Estimates for ideal, clean interfaces

estimated r2SCAN+rVV10 gives the bcc Cs(110)/bcc Mo(110) interface a work of separation of 0.9 J/m2.

estimated r2SCAN+rVV10 gives the cubic SrCl2(111)/tetragonal Th2N2Te(102) interface a work of separation of 0.4 J/m2.

estimated r2SCAN+rVV10 predicts that the pyrochlore Gd2Sn2O7(110)/orthorhombic Y3TaO7(100) interface has a work of separation of 1.3 J/m2.

estimated r2SCAN+rVV10 gives Im-3m Cs(100) on P63/mmc Ti2AlC(0001) a work of separation of 0.5 J/m2.

estimated r2SCAN+rVV10 predicts that the AlB2-type YbSi2(11-21)/monoclinic V2O5(001) interface (remark: this method failed a lab check: work of separation) has a work of separation of 2.2 J/m2.

estimated r2SCAN+rVV10 predicts that P4/mmm CoPt(001) on C2/c SrGa4O7(110) (remark: this method failed a lab check: work of separation) has a work of separation of 1.8 J/m2.

estimated r2SCAN+rVV10 gives I4/mcm Cr5B3(112) on P63/mmc Tb(0001) a work of separation of 4.1 J/m2.

estimated r2SCAN+rVV10 gives the wurtz-stannite Cu2MgSiS4(010)/tetragonal CsAgO(110) interface a work of separation of 0.4 J/m2.